Machine-learning estimates, not calculations

zinc-blende CdTe [F-43m], C on Te's site next to a vacancy of Te
functional: ML-estimated HSE
Eb (C_Te[2-] + V_Te[2+] ⇌ (C_Te–V_Te)[0], energy released on pairing): 1.13 eV

rutile GeO2 [P42/mnm], Na on Ge's site next to interstitial Cl
functional: ML-predicted HSE
Eb (Na_Ge[+] + Cl_i[2+] ⇌ (Na_Ge–Cl_i)[3+], energy released on pairing): 1.25 eV

zinc-blende SiGe, Ge-site Li complexed with Ge-site Ag, compositionally ordered alloy
functional: surrogate HSE
Eb (neutral defects, energy released on pairing): 1.22 eV

baddeleyite (ZrO2), O-site N complexed with Zr-site Li
functional: ML-predicted HSE
Eb (neutral defects, energy released on pairing): 4.24 eV

rutile (TiO2), Li in an interstitial position complexed with Ti-site Si
functional: ML-estimated HSE
Eb (Si_Ti[0] + Li_i[+] ⇌ (Si_Ti–Li_i)[+], energy released on pairing): 0.15 eV

alpha-Al2O3, Al-site Sc complexed with Al-site Fe
functional: surrogate HSE
Eb (Fe_Al[2-] + Sc_Al[0] ⇌ (Fe_Al–Sc_Al)[2-], energy released on pairing): 0.5 eV

hexagonal La2O3, La-site Sr complexed with O-site S
functional: ML-predicted HSE
Eb (S_O[2+] + Sr_La[-] ⇌ (S_O–Sr_La)[+], energy released on pairing): 0.57 eV

tetragonal SrTiO3, Fe in an interstitial position complexed with Sr-site Mg
functional: ML-predicted HSE
Eb (neutral defects, energy released on pairing): 0.27 eV

monoclinic HfO2, Hf-site Nb complexed with Hf-site Fe
functional: ML-HSE
Eb (Fe_Hf[2-] + Nb_Hf[0] ⇌ (Fe_Hf–Nb_Hf)[2-], energy released on pairing): 0.15 eV

cubic CaF2 [No. 225], Ca-site Sn complexed with F-site S
functional: estimated HSE
Eb (S_F[-] + Sn_Ca[2-] ⇌ (S_F–Sn_Ca)[3-], energy released on pairing): 0.21 eV

CuAu-I ordered InGaAs2, indium divacancy, compositionally ordered alloy
functional: surrogate HSE
Eb (neutral defects, energy released on pairing): 1.22 eV

hafnon (HfSiO4), Cu in an interstitial position complexed with Hf-site Al
functional: surrogate HSE
Eb (Al_Hf[0] + Cu_i[2+] ⇌ (Al_Hf–Cu_i)[2+], energy released on pairing): 1.89 eV

bixbyite In2O3 [No. 206], F in an interstitial position complexed with In-site Be
functional: surrogate HSE
Eb (Be_In[0] + F_i[0] ⇌ (Be_In–F_i)[0], energy released on pairing): 0.97 eV

β-Ga2O3 [C2/m], Nb on Ga's site next to interstitial N
functional: ML-predicted HSE
Eb (Nb_Ga[2+] + N_i[0] ⇌ (Nb_Ga–N_i)[2+], energy released on pairing): 0.27 eV

α-quartz SiO2 [P3221], Mg on Si's site next to interstitial Cu
functional: ML-HSE
Eb (Fermi level at the valence band maximum, energy released on pairing): 0.81 eV

bixbyite Y2O3, O-site Cl complexed with O-site C
functional: ML-predicted HSE
Eb (C_O[-] + Cl_O[+] ⇌ (C_O–Cl_O)[0], energy released on pairing): 0.72 eV